ML estimates for materials that may not exist (not first-principles results)

ML-HSE06 on a learned potential's paths run on LaYO3 (space group Pm-3m), La migration by the vacancy mechanism, charge: 3, path: the easiest finished: migration barrier = 2.33 eV